According to ML-r2SCAN+rVV10, Pb(111) on KTaO3(110) (cubic perovskite structure) (remark: this method failed a lab check) has a work of separation (WoS) of 0.4 J m-2.